Estimates for ideal, clean interfaces

We ran ML-predicted r2SCAN+rVV10 on Co₂Si(001) (Pnma) on top of HoHg(100) (Pm3̄m) and found that its work per unit area to separate the interface into two free surfaces is 3.6 J/m^2.
When Pnma SrRuO3(010) on I41/amd Sn(100) is calculated with ML-predicted r2SCAN+rVV10, the work per unit area to separate the interface into two free surfaces is 1.8 J/m^2.
When GaN(110) (F4̄3m) on top of ZnTiO₃(101̄4) (R3̄) is calculated with ML-predicted r2SCAN+rVV10, the work per unit area to separate the interface into two free surfaces is 1 J/m^2.
When LaGa₂(0001) (P6/mmm) on top of Er(0001) (P6₃/mmc) is calculated with ML-predicted r2SCAN+rVV10, the work per unit area to separate the interface into two free surfaces is 3.1 J/m^2.
We ran ML-predicted r2SCAN+rVV10 on Pmmn Ag3Sn(100) on P6322 BaAl2O4(0001) (remark: this method failed a lab check: work of separation) and found that its work per unit area to separate the interface into two free surfaces is 0.8 J/m^2.
We ran ML-predicted r2SCAN+rVV10 on Be₂C(111) (Fm3̄m) on top of Sr₂PdO₃(001) (Immm) and found that its work per unit area to separate the interface into two free surfaces is 1.2 J/m^2.
We ran ML-predicted r2SCAN+rVV10 on PaAs₂(001) (P4/nmm) on top of KI(110) (Fm3̄m) (remark: this method failed a lab check: work of separation) and found that its work per unit area to separate the interface into two free surfaces is 0.3 J/m^2.
We ran ML-predicted r2SCAN+rVV10 on YPtSb(110) (F4̄3m) on top of KLaTe₂(101̄4) (R3̄m) and found that its work per unit area to separate the interface into two free surfaces is 0.8 J/m^2.